formula; functional; remark; electron barrier from the first layer into the second [eV]
In0.5625Al0.4375As0.0625P0.9375/In0.75Al0.25P on GaAs(001); ML-HSE06 with spin–orbit coupling; this method failed a lab check; 0.0